Predictions of a model fitted to DFT

ML-r²SCAN+U and HSE06 predicts that N2RuSiO6 (space group No. 1) has an absolute value of the hydrostatic piezoelectric modulus d_h of 6.08 pC/N. ML-r²SCAN gives ZnAu2F8 (space group No. 97) an absolute value of the hydrostatic piezoelectric modulus d_h of 0.00 pC/N. ML-r²SCAN and HSE06 predicts that La3Y5O12 (space group No. 24) has an absolute value of the hydrostatic piezoelectric modulus d_h of 0.09 pC/N. ML-r²SCAN gives AgAu3SeF10 (space group No. 160) an absolute value of the hydrostatic piezoelectric modulus d_h of 6.42 pC/N. ML-r²SCAN predicts that VP2S6 (space group Fdd2) has an absolute value of the hydrostatic piezoelectric modulus d_h of 2.94 pC/N. ML-r²SCAN gives Ca2ZnSb2 (space group P3m1) an absolute value of the hydrostatic piezoelectric modulus d_h of 18.36 pC/N. ML-r²SCAN gives La3(SeO6)(BO3) (space group P63) an absolute value of the hydrostatic piezoelectric modulus d_h of 1.00 pC/N. ML-r²SCAN+rVV10 and r²SCAN gives InPSeS3 (space group No. 1) an absolute value of the hydrostatic piezoelectric modulus d_h of 1.64 pC/N. ML-r²SCAN gives Lu3SbO7 (space group No. 20) an absolute value of the hydrostatic piezoelectric modulus d_h of 0.04 pC/N. ML-r²SCAN predicts that SrBi2PdO6 (space group R3) has an absolute value of the hydrostatic piezoelectric modulus d_h of 19.22 pC/N. ML-r²SCAN+U and HSE06 predicts that In7IrVO8 (space group No. 216) has an absolute value of the hydrostatic piezoelectric modulus d_h of 0.01 pC/N. ML-r²SCAN predicts that BeZnGe2As4 (space group No. 82) has an absolute value of the hydrostatic piezoelectric modulus d_h of 0.02 pC/N. ML-r²SCAN predicts that Mg2ZnAs2 (space group No. 156) has an absolute value of the hydrostatic piezoelectric modulus d_h of 7.97 pC/N. ML-r²SCAN predicts that Mg2GaAlO5 (space group No. 46) has an absolute value of the hydrostatic piezoelectric modulus d_h of 0.54 pC/N. ML-r²SCAN predicts that KNaZnSi2S6 (space group No. 119) has an absolute value of the hydrostatic piezoelectric modulus d_h of 0.31 pC/N. ML-r²SCAN predicts that La2Be2PtO7 (space group P-421m) has an absolute value of the hydrostatic piezoelectric modulus d_h of 0.00 pC/N. ML-r²SCAN+rVV10 and r²SCAN gives Ca2MgP2 (space group No. 36) an absolute value of the hydrostatic piezoelectric modulus d_h of 2.47 pC/N. ML-r²SCAN+U and HSE06 predicts that Ca2MoSiO6 (space group No. 1) has an absolute value of the hydrostatic piezoelectric modulus d_h of 3.01 pC/N. ML-r²SCAN gives SrCdI2Cl2O12 (space group P212121) an absolute value of the hydrostatic piezoelectric modulus d_h of 0.06 pC/N. ML-r²SCAN predicts that Cu2B2SeS3 (space group No. 5) has an absolute value of the hydrostatic piezoelectric modulus d_h of 0.29 pC/N. ML-r²SCAN and HSE06 gives spinel AgInCr4S8 an absolute value of the hydrostatic piezoelectric modulus d_h of 0.00 pC/N. ML-r²SCAN predicts that Tb3CuSiS7 (space group No. 173) has an absolute value of the hydrostatic piezoelectric modulus d_h of 6.37 pC/N. ML-r²SCAN+rVV10 and r²SCAN gives C4H12BKO12Ba (space group No. 1) an absolute value of the hydrostatic piezoelectric modulus d_h of 3.51 pC/N. ML-r²SCAN gives Cu2HgSnS4 (space group I-42m) an absolute value of the hydrostatic piezoelectric modulus d_h of 0.10 pC/N.